Estimated by a model fitted to DFT

InP, (Feᵢ + As_{In}) complex / ML-estimated HSE06 / binding energy Eb for As_{In}⁺ + Feᵢ⁺ -> (As_{In}–Feᵢ)²⁺ (> 0 is attractive) 0.28 eV
monoclinic HfO₂, (Y_{Hf} + As_{Hf}) complex / estimated HSE06 (remark: shallow levels aren't counted) / E(0/2-) - E_VBM 3.52 eV